Approximate values from a learned model (not first-principles results).

Q: What does ML-r2SCAN with HSE06 band edges give for a Co dopant on an O site (Co_O) in orthorhombic La2TiO5 (in the growth that favours it most) (remark: further charges may be stable)?
A: The formation energy for EF in the middle of the band gap is 1.06 eV.

Q: What does ML-r2SCAN with HSE06 band edges give for Rb on Sr's site in SrTeO4 (Pbcn) (in the growth that favours it most) (remark: further charges may be stable)?
A: The formation energy for EF in the middle of the band gap is 1.37 eV.

Task: estimate the ML-r2SCAN with HSE06 band edges result for Nb on Te's site in BaNb2TeO8 (P21/c) (in the growth that favours it most) (remark: further charges may be stable).
Answer: formation energy for EF in the middle of the band gap 1.35 eV

Task: estimate the ML-r2SCAN with HSE06 band edges result for the H interstitial (H_i) in orthorhombic AgAlP2S6 (No. 43) (in the growth that favours it most) (remark: further charges may be stable).
Answer: formation energy for EF in the middle of the band gap 1.59 eV

Q: What does ML-r2SCAN+rVV10 with HSE06 band edges give for F on Te's site in SrCd2Te2Se (Cmc21) (in the growth that favours it most) (remark: further charges may be stable)?
A: The formation energy for EF in the middle of the band gap is 1.41 eV.

Q: What does ML-r2SCAN with HSE06 band edges give for N on Ge's site in BaGeSi3O9 (P-6c2) (in the growth that favours it most) (remark: further charges may be stable)?
A: The formation energy for EF in the middle of the band gap is 6.47 eV.

Q: What does ML-r2SCAN with HSE06 band edges give for interstitial Mg in CaSr3O4 (Cmmm) (in the growth that favours it most) (remark: further charges may be stable)?
A: The formation energy for EF in the middle of the band gap is 0.52 eV.

Q: What does ML-r2SCAN+rVV10 with HSE06 band edges give for Cl on Se's site in AgGaP2Se6 (P-31c) (in the growth that favours it most) (remark: further charges may be stable)?
A: The formation energy for EF in the middle of the band gap is 0.94 eV.

Q: What does ML-r2SCAN with HSE06 band edges give for Ga on C's site in B4C (Cm) (in the growth that favours it most) (remark: further charges may be stable)?
A: The formation energy for EF in the middle of the band gap is 3.37 eV.

Task: estimate the ML-r2SCAN with HSE06 band edges result for the F interstitial (F_i) in monoclinic ScGa7N8 (No. 8) (in the growth that favours it most) (remark: further charges may be stable).
Answer: formation energy for EF in the middle of the band gap 3.34 eV

Q: What does ML-r2SCAN with HSE06 band edges give for a La dopant on an O site (La_O) in monoclinic Au3POSe3 (No. 8) (in the growth that favours it most) (remark: further charges may be stable)?
A: The formation energy for EF in the middle of the band gap is 4.16 eV.

Q: What does ML-r2SCAN with HSE06 band edges give for a Si dopant on a P site (Si_P) in cubic BP (No. 216) (in the growth that favours it most) (remark: further charges may be stable)?
A: The formation energy for EF in the middle of the band gap is 0.80 eV.

Task: estimate the ML-r2SCAN with HSE06 band edges result for a native Si interstitial (Si_i) in orthorhombic Sr2SiO4 (No. 62) (in the growth that favours it most) (remark: further charges may be stable).
Answer: formation energy for EF in the middle of the band gap 2.76 eV

Q: What does ML-r2SCAN+rVV10 with HSE06 band edges give for a Br dopant on a Te site (Br_Te) in orthorhombic HfGeTe4 (No. 36) (in the growth that favours it most) (remark: further charges may be stable)?
A: The formation energy for EF in the middle of the band gap is 0.76 eV.

Task: estimate the ML-r2SCAN+rVV10 with HSE06 band edges result for an As dopant on a S site (As_S) in orthorhombic Sb4SeS5 (No. 31) (in the growth that favours it most) (remark: further charges may be stable).
Answer: formation energy for EF in the middle of the band gap 0.68 eV

Q: What does ML-r2SCAN+rVV10 with HSE06 band edges give for a F dopant on a S site (F_S) in orthorhombic ZnBe2S3 (No. 36) (in the growth that favours it most) (remark: further charges may be stable)?
A: The formation energy for EF in the middle of the band gap is 1.75 eV.

Q: What does ML-r2SCAN with HSE06 band edges give for a native O interstitial (O_i) in cubic Li3VO4 (No. 217) (in the growth that favours it most) (remark: further charges may be stable)?
A: The formation energy for EF in the middle of the band gap is 3.24 eV.

Task: estimate the ML-r2SCAN+rVV10 with HSE06 band edges result for a Si dopant on a S site (Si_S) in orthorhombic Sb4Se3S3 (No. 26) (in the growth that favours it most) (remark: further charges may be stable).
Answer: formation energy for EF in the middle of the band gap 2.24 eV

Q: What does ML-r2SCAN with HSE06 band edges give for La on Ba's site in BaSi6ON8 (Imm2) (in the growth that favours it most) (remark: further charges may be stable)?
A: The formation energy for EF in the middle of the band gap is 0.66 eV.

Task: estimate the ML-r2SCAN+rVV10 with HSE06 band edges result for a Ni vacancy (V_Ni) in monoclinic NiGeTe3 (No. 14) (in the growth that favours it most) (remark: further charges may be stable).
Answer: formation energy for EF in the middle of the band gap 0.77 eV

Q: What does an ML model of the study of a defect (r2SCAN+rVV10, against HSE06's band edges) give for a native Sc interstitial (Sc_i) in monoclinic K6HfSc6SnS16 (No. 4) (remark: further charges may be stable)?
A: The ΔEf of the defect at midgap under optimal growth conditions for its formation is 1.15 eV.

Q: What does ML-r2SCAN+rVV10 with HSE06 band edges give for a F dopant on a Se site (F_Se) in monoclinic Li2MgSnSe4 (No. 7) (in the growth that favours it most) (remark: further charges may be stable)?
A: The formation energy for EF in the middle of the band gap is 1.78 eV.

Q: What does ML-r2SCAN with HSE06 band edges give for an O dopant on a S site (O_S) in cubic HfS2 (No. 227) (in the growth that favours it most) (remark: further charges may be stable)?
A: The formation energy for EF in the middle of the band gap is 0.49 eV.

Task: estimate the ML-r2SCAN+rVV10 with HSE06 band edges result for the H interstitial (H_i) in rhombohedral KTbS2 (No. 166) (in the growth that favours it most) (remark: further charges may be stable).
Answer: formation energy for EF in the middle of the band gap 1.68 eV

Q: What does ML-r2SCAN with HSE06 band edges give for a Ti dopant on an Al site (Ti_Al) in alarsite (AlAsO4) (in the growth that favours it most) (remark: further charges may be stable)?
A: The formation energy for EF in the middle of the band gap is 0.79 eV.

Task: estimate the ML-r2SCAN+rVV10 with HSE06 band edges result for a N dopant on an O site (N_O) in orthorhombic RuC4O4 (No. 72) (in the growth that favours it most) (remark: further charges may be stable).
Answer: formation energy for EF in the middle of the band gap 1.11 eV

Q: What does an ML model of the study of a defect (r2SCAN, against HSE06's band edges, with one trapped carrier's self-interaction removed) give for the Cu interstitial (Cu_i) in monoclinic Mg3Al2N4 (No. 15) (remark: further charges may be stable)?
A: The ΔEf of the defect at midgap under optimal growth conditions for its formation is 2.70 eV.

Q: What does an ML model of the study of a defect (r2SCAN+rVV10, against HSE06's band edges) give for the N interstitial (N_i) in hexagonal TiMoSe2S2 (No. 187) (remark: further charges may be stable)?
A: The ΔEf of the defect at midgap under optimal growth conditions for its formation is 2.71 eV.

Task: estimate the ML model of the study of a defect (r2SCAN, against HSE06's band edges) result for the H interstitial (H_i) in monoclinic Be2Si2AsP3 (No. 5) (remark: further charges may be stable).
Answer: ΔEf of the defect at midgap under optimal growth conditions for its formation 1.87 eV

Q: What does ML-r2SCAN+rVV10 with HSE06 band edges give for an In dopant on a Sb site (In_Sb) in alpha-Mg3Sb2 (in the growth that favours it most) (remark: further charges may be stable)?
A: The formation energy for EF in the middle of the band gap is 1.31 eV.

Q: What does ML-r2SCAN+rVV10 with HSE06 band edges give for an As dopant on a Se site (As_Se) in trigonal AgScP2Se6 (No. 163) (in the growth that favours it most) (remark: further charges may be stable)?
A: The formation energy for EF in the middle of the band gap is 0.94 eV.

Task: estimate the ML-r2SCAN with HSE06 band edges result for O on P's site in CdP2 (P43212) (in the growth that favours it most) (remark: further charges may be stable).
Answer: formation energy for EF in the middle of the band gap 2.27 eV